crystal  space group  functional  result
Ho$_2$Rh$_3$Ge$_5$  No. 72  ML-r²SCAN  characteristic Debye temperature Θ 280 K
PrPdBa2  P4/nmm  ML-r2SCAN+rVV10  hyperbolic bandwidth 0.000 eV